Crystal & Method & Remark & Estimated Tauc optical gap [eV] \\
\hline
amorphous As34Sb14Ge9Te43 & ML-r²SCAN with HSE06's shift & a learned potential made the glass; this method failed a lab check & 0.6 \\
amorphous B38Al37Mg14Zr11 oxynitride with 8% N & ML-r²SCAN with HSE06's shift & a learned potential made the glass; this method failed a lab check & 5.2 \\